Calculated results with some random noise added

Compound  Space group  System  Theory  Remark  Result
monoclinic HfO2  P21/c  Sn on Hf's site next to interstitial N  approximate HSE06  Sn_Hf–N_i(+5) may not be converged  ε(3+/5+) − E$_v$ -0.1 eV
monoclinic zirconium(IV) oxide  P2$_1$/c, No. 14  defect pair of a F interstitial defect and a F interstitial defect (F$_\text{i}$–F$_\text{i}$)  approximate HSE06  the host may rearrange around F_i–F_i(0)  ε(2−/0) − E$_v$ 2.16 eV
4H-carborundum  -  defect pair of Si-site vanadium and a H interstitial defect  approximate HSE06  -  ε(2−/−) − E$_v$ 2.33 eV
gallium mononitride  -  defect pair of Ga-site B and Ga-site Zn (B$_\text{Ga}$–Zn$_\text{Ga}$)  approximate HSE06  -  ε(−/0) − E$_v$ 0.04 eV
fluorite calcium difluoride  -  defect pair of interstitial F and a H interstitial defect (F$_\text{i}$–H$_\text{i}$)  approximate HSE06  -  ε(2−/0) − E$_v$ 6.79 eV
ordered Hf$_{0.5}$Zr$_{0.5}$O$_2$  Pc, No. 7  Hf-site W (W$_\text{Hf}$), an ordered alloy  approximate HSE06  -  ε(0/+) − E$_v$ 4.09 eV
alpha-quartz silicon(IV) oxide  -  defect pair of O-site F and Si-site Sn (F$_\text{O}$–Sn$_\text{Si}$)  approximate HSE06  -  ε(0/+) − E$_v$ 3.72 eV
zircon-type hafnium(IV) silicate  -  O-site N (N$_\text{O}$)  approximate HSE06  -  ε(+/2+) − E$_v$ 0.96 eV
gallium monoarsenide  -  defect pair of Ga-site Cu and Ga-site Zn (Cu$_\text{Ga}$–Zn$_\text{Ga}$)  approximate HSE06  -  ε(3−/2−) − E$_v$ 0.85 eV
beta-trisilicon tetranitride  P6$_3$/m, No. 176  defect pair of a Si-on-N antisite defect and an O interstitial defect (Si$_\text{N}$–O$_\text{i}$)  approximate HSE06  Si_N–O_i(+3) can rearrange into a lower defect; the host may rearrange around Si_N–O_i(+3); Si_N–O_i(+1) can rearrange into a lower defect; the host may rearrange around Si_N–O_i(+1); Si_N–O_i can rearrange into a lower defect  ε(+/3+) − E$_v$ 0.49 eV